{"compound": "amorphous SiO2/HfO2 with an oxide layer of 75% Mg and 25% Be", "method": "ML-r2SCAN meta-GGA", "remark": "a learned potential made the glass; this method failed a lab check; the HfO2 is largely crystalline", "threshold shift [V]": -0.259}
{"compound": "Pb(001)/Sr-terminated SrZrO3(101)", "method": "ML-r2SCAN+rVV10", "remark": "this method failed a lab check", "work of separation [J/m²]": 0.53}
{"compound": "monoclinic Nb2Cr13", "space_group": "#12", "method": "ML-r2SCAN meta-GGA", "formation energy [eV/atom]": 0.13}
{"compound": "orthorhombic ordered Cd0.5Mg0.5Te", "space_group": "#33", "method": "ML-r2SCAN meta-GGA", "remark": "without LO-TO splitting", "highest zone-center phonon frequency [cm-1]": 256}